A fitted model's guesses (not first-principles results)

With an ML model of a dielectric-dependent hybrid + spin-orbit coupling, we obtain for the KNbO3/PbHfO3 interface (substrate: GdScO3(001)) (remark: this method failed a lab check) a valence-band offset (KNbO3 minus PbHfO3) of -0.77 eV.